A fitted model's guesses (not first-principles results).

ML-HSE06 run on BaAgTeF in P4/nmm, #129, Te on the F site (remark: further charges may be stable) finished: transition level above valence band (0/-1) = 0.53 eV
ML-r²SCAN with HSE06 band edges run on Sr3WO6 in R-3, #148, W-site Nb (remark: further charges may be stable) finished: transition level above valence band (0/-1) = 1.32 eV
ML-r²SCAN+rVV10 with HSE06 band edges run on CdInAsS in R3m, #160, In-site Mg (remark: further charges may be stable) finished: transition level above valence band (0/-1) = 0.02 eV
ML-HSE06 run on BaHfSi3O9 in P-6c2, #188, Hf-site Nb (remark: further charges may be stable) finished: transition level above valence band (0/-1) = 5.29 eV
ML-HSE06 run on Ga4GeAs2Te in Pm, #6, Ge on the As site (remark: further charges may be stable) finished: transition level above valence band (0/-1) = 0.00 eV
ML-r²SCAN with HSE06 band edges run on Na3B6O10Br in Pnma, #62, interstitial Br (remark: further charges may be stable) finished: transition level above valence band (0/-1) = 2.41 eV
ML-HSE06 run on Ag2SnTeSe2 in Cmc2_1, #36, Sn-site In (remark: further charges may be stable) finished: transition level above valence band (0/-1) = 0.06 eV
ML-r²SCAN with HSE06 band edges run on natrotantite (Na2Ta4O11), Ta-site W (remark: further charges may be stable) finished: transition level above valence band (0/-1) = 4.25 eV
ML-r²SCAN+rVV10 with HSE06 band edges run on GeS2 in Fdd2, #43, Ge-site Al (remark: further charges may be stable) finished: transition level above valence band (0/-1) = 1.06 eV
ML-DD-RSH-CAM run on ScVO2(SeO3)2 in P2_1/c, #14, Sc-site Mg (remark: further charges may be stable) finished: transition level above valence band (0/-1) = 1.62 eV
ML-DD-RSH-CAM run on Mg2ZnAs2 in P3m1, #156, Zn on the As site (remark: further charges may be stable) finished: transition level above valence band (0/-1) = 0.81 eV
ML-HSE06 run on ZnSnN2 in I-42d, #122, N-site C (remark: further charges may be stable) finished: transition level above valence band (0/-1) = 0.92 eV
ML-r²SCAN with HSE06 band edges run on Al4C3 in R-3m, #166, Al-site Si (remark: further charges may be stable) finished: transition level above valence band (0/-1) = 2.30 eV
ML-r²SCAN with HSE06 band edges run on α-BaHf(PO4)2, Hf-site Ta (remark: further charges may be stable) finished: transition level above valence band (0/-1) = 5.54 eV
ML-r²SCAN with HSE06 band edges run on RaGa2Si2O8 in P2_12_12, #18, Si-site Pt (remark: further charges may be stable) finished: transition level above valence band (0/-1) = 3.64 eV
ML-HSE06 run on Si in P63/mmc, B on Si's site (remark: further charges may be stable) finished: transition level above valence band (0/-1) = 0.04 eV
ML-r²SCAN with HSE06 band edges run on ScAl3C3 in P63/mmc, Ti on Al's site (remark: further charges may be stable) finished: transition level above valence band (0/-1) = 0.90 eV
ML-r²SCAN with HSE06 band edges run on YVO4 in P2/c, V vacancy (remark: further charges may be stable) finished: transition level above valence band (0/-1) = 1.95 eV
ML-r²SCAN with HSE06 band edges run on AgHg2GaS4 in I-42m, #121, Ga-site Al (remark: further charges may be stable) finished: transition level above valence band (0/-1) = 1.53 eV
ML-r²SCAN with HSE06 band edges run on Zn2WO4 in C2/c, Re on W's site (remark: further charges may be stable) finished: transition level above valence band (0/-1) = 0.82 eV
ML-r²SCAN with HSE06 band edges run on HgZnS2 in Pmn2_1, #31, Zn-site Li (remark: further charges may be stable) finished: transition level above valence band (0/-1) = 0.03 eV
ML-r²SCAN with HSE06 band edges run on BaBi2B4O10 in P2_1/c, #14, Bi-site N (remark: further charges may be stable) finished: transition level above valence band (0/-1) = 2.34 eV
ML-r²SCAN with HSE06 band edges run on Cs3KSb4As8 in Cc, #9, interstitial Sb (remark: further charges may be stable) finished: transition level above valence band (0/-1) = 0.80 eV
ML-HSE06 run on Ag2SiSe3 in P2_1/c, #14, Se-site F (remark: further charges may be stable) finished: transition level above valence band (0/-1) = 1.42 eV
ML-HSE06 run on GaAlN2 in P3m1, #156, Al-site Mg (remark: further charges may be stable) finished: transition level above valence band (0/-1) = 0.43 eV
ML-r²SCAN with HSE06 band edges run on CuScS2 in Pnma, Mg on Sc's site (remark: further charges may be stable) finished: transition level above valence band (0/-1) = 0.02 eV
ML-r²SCAN with HSE06 band edges run on LiInSeS in Pmc2_1, #26, Li on the In site (remark: further charges may be stable) finished: transition level above valence band (0/-1) = 0.93 eV
ML-r²SCAN+rVV10 with HSE06 band edges run on InI3 in R-3, #148, In-site Mg (remark: further charges may be stable) finished: transition level above valence band (0/-1) = 0.73 eV
ML-DD-RSH-CAM run on Fe2Mo4O15 in P2_1/c, #14, Mo-site Ni (remark: further charges may be stable) finished: transition level above valence band (0/-1) = 2.77 eV
ML-DD-RSH-CAM run on MnMgSbTe in P-1, Li on Mn's site (remark: further charges may be stable) finished: transition level above valence band (0/-1) = 0.14 eV
ML-DD-RSH-CAM run on HfZr3O8 in P1, #1, Zr-site Fe (remark: further charges may be stable) finished: transition level above valence band (0/-1) = 1.30 eV
ML-HSE06 run on In3AlSb4 in I-42m, #121, In-site Mg (remark: further charges may be stable) finished: transition level above valence band (0/-1) = 0.02 eV